Ga1 Mg1 Th1 (space group P-62m) / ML-DFT-r2SCAN / vibrational contribution to the free energy at 200 K -2 meV/atom
Co1 Ni1 P1 (space group P-62m) / ML-DFT-r2SCAN / vibrational contribution to the free energy at 200 K 35 meV/atom
N1 P1 Sr3 (space group Pnma) / ML-DFT-r2SCAN / vibrational contribution to the free energy at 200 K 6 meV/atom
C12H6Br4 (space group I-4m2) / ML-r2SCAN+rVV10 / vibrational contribution to the free energy at 200 K 161 meV/atom
K1 O12 P4 Sm1 (space group P1) / ML-DFT-r2SCAN / vibrational contribution to the free energy at 200 K 84 meV/atom
H6 Mg6 N4 S2 (space group P2_1/c) / ML-r2SCAN+rVV10 / vibrational contribution to the free energy at 200 K 133 meV/atom
CsCdAgTeMo3Se4 (space group P-1) / ML-r2SCAN+rVV10 / vibrational contribution to the free energy at 200 K -5 meV/atom
Fr1 O15 Rb5 Ta4 Zn2 (space group Cm) / ML-DFT-r2SCAN / vibrational contribution to the free energy at 200 K 34 meV/atom